compound	symmetry	method	electron mass (along c) [m_e]
KH3FPO4	No. 14	ML-DFT (r2SCAN)	0.55